Learned estimates of DFT results for materials that may not exist.

When tetragonal Mg₂AlPS₂ [P4̄2₁m, no. 113] is calculated with ML-HSE, the estimated band gap Eg is 2.99 eV.
We ran ML-r²SCAN+rVV10 on P-4m2 AlGaAs2(112) [zincblende (110)] on Fm-3m Rh(100), fit 3 (remark: this method failed a lab check) and found that its work of separation is 3.31 J/m2.